non-crystalline Ge–As–Te–S (20 at.% Ge, 20 at.% As, 26 at.% Te and 34 at.% S)
functional: ML-r²SCAN+D3
remark: a learned potential made the glass
E_form: -0.06 eV per atom

VMg2N3 (space group Cmc21, No. 36), point defect Fe_Mg
functional: ML-r²SCAN with HSE06 band edges
remark: further charges may be stable
donor level (+1/0) above Ev: 2.09 eV

V6MgTa3Ge2 (space group P3m1, No. 156)
functional: ML-r2SCAN
electron-phonon resistivity at 300 K: 137 micro-ohm cm

GaRuFeSc (space group F-43m, No. 216)
functional: ML-r2SCAN
remark: without LO-TO splitting
highest optical phonon frequency at Γ: 256 cm⁻¹

β-Al0.5In0.25Ga1.25O3/β-Al1.25In0.5Ga0.25O3 on β-Al0.25Ga1.75O3(010)
functional: an ML model of a dielectric-dependent hybrid+SOC
remark: this method failed a lab check
CBO (β-Al1.25In0.5Ga0.25O3 − β-Al0.5In0.25Ga1.25O3): 0.16 eV

non-crystalline HfLaTiOx (Hf:La:Ti = 68:19:13)
functional: ML-r²SCAN+rVV10
remark: a learned potential made the glass
density ρ: 8.14 g/cm³

SnZr2N4 (space group Fd-3m, No. 227)
functional: ML-r²SCAN+rVV10
Drude plasma frequency: 1.12 eV

GaInCu2Te4 (space group I-42m, No. 121), point defect Li_In, in the growth that favours it most
functional: ML-r²SCAN+rVV10 with HSE06 band edges
remark: further charges may be stable
defect formation energy with EF halfway between the VBM and CBM: 0.50 eV

C (space group P63/mmc, No. 194), isolated Rh solute atom
functional: ML-r²SCAN+rVV10
solution enthalpy referenced to the pure solute element: 5.53 eV

CuFr5O2Te (101) surface (space group P4/mmm, No. 123), from the bulk band edges
functional: ML-HSE06
ionization energy: 2.24 eV

amorphous SiO2/HfO2 with an oxide layer of 50% Mg and 50% Zr, at 3.6×10¹⁴ cations/cm²
functional: ML-r2SCAN
remark: a learned potential made the glass; this method failed a lab check; the HfO2 is largely crystalline
shift in threshold voltage: -0.186 V

Mn2Y2O3Se2 (space group I4/mmm, No. 139)
functional: ML-HSE06
formation enthalpy: -2.44 eV per atom

PdTe on top of diamond (001)
functional: ML-r²SCAN with HSE06 band edges
remark: this method failed a lab check
electron barrier height: 4.23 eV

LuGa3O6 (space group Pbca), at 300 K
functional: ML-r2SCAN
monoisotopic lattice thermal conductivity: 3.7 W/mK

BaLaYZrO4 (space group P212121)
functional: ML-r2SCAN
bulk elastic modulus: 113 GPa

junction between Al0.6875Ga0.3125As0.4375P0.5625 and Al0.75Ga0.25As0.75Sb0.25, pseudomorphic on GaAs(001)
functional: ML-HSE06+SOC
remark: this method failed a lab check
CBO (Al0.75Ga0.25As0.75Sb0.25 − Al0.6875Ga0.3125As0.4375P0.5625): 0.17 eV

β-Al0.75In0.25GaO3/β-Al0.75Ga1.25O3 on β-Al0.75Ga1.25O3(001)
functional: an ML model of a dielectric-dependent hybrid+SOC
remark: this method failed a lab check
CBO (β-Al0.75Ga1.25O3 − β-Al0.75In0.25GaO3): 0.26 eV

RbNaZrO3 (space group C2/c)
functional: ML-r2SCAN
high-frequency relative permittivity: 3.10

Sc2OP (100) surface (space group I41/amd, No. 141)
functional: ML-r2SCAN
work function Φ: 2.70 eV

IrRu2O6 (30-32) surface (space group P321, No. 150)
functional: ML-r2SCAN
surface formation energy: 1.65 J/m^2

film of NaBr (100) on Ga2Se3 (010)
functional: ML-r²SCAN+rVV10
remark: this method failed a lab check
ideal work of separation: 0.32 J/m^2

HgCs2IBr3 (space group P21/m, No. 11)
functional: ML-r²SCAN+rVV10
shear modulus G: 4.52 GPa

amorphous Hf56Zr34La10 oxynitride with 17% N
functional: ML-r²SCAN with HSE06's shift
remark: a learned potential made the glass; this method failed a lab check
predicted Tauc-plot optical bandgap: 3.86 eV

AgCa3SbO6 (space group Amm2, No. 38)
functional: ML-r2SCAN
remark: without LO-TO splitting
highest optical phonon frequency at Γ: 681 cm⁻¹

TaLaCa2O6 (space group Pc, No. 7), point defect W_Ta
functional: ML-r²SCAN with HSE06 band edges
remark: further charges may be stable
donor level (+1/0) above Ev: 3.97 eV

RhCrAlO6 (space group P42nm, No. 102)
functional: ML-r2SCAN
bulk elastic modulus: 245 GPa

C9H12N4O4S (space group P-1, No. 2)
functional: ML-r²SCAN+rVV10
bulk elastic modulus: 15.5 GPa

ZrSiO4 (110)/PbBrF (001)
functional: ML-r²SCAN+rVV10 with HSE06 band edges
VBO (ZrSiO4 − PbBrF): -1.67 eV

Ag6AsPO8 (space group Pmn21, No. 31)
functional: ML-r²SCAN, quasi-harmonic to first order
mean linear thermal expansion coefficient at 300 K from r2SCAN: 12.3 10⁻⁶/K

Hf2Dy2O7 (100) surface (space group Fd-3m, No. 227)
functional: ML-r2SCAN
surface formation energy: 1.66 J/m^2

amorphous Ca56C44 oxynitride with 7% N
functional: ML-r2SCAN
remark: a learned potential made the glass
low-frequency dielectric constant: 10.6

PbTiO3/LaInO3 on GdScO3(001)
functional: an ML model of a dielectric-dependent hybrid+SOC
remark: this method failed a lab check
CBO (LaInO3 − PbTiO3): 1.66 eV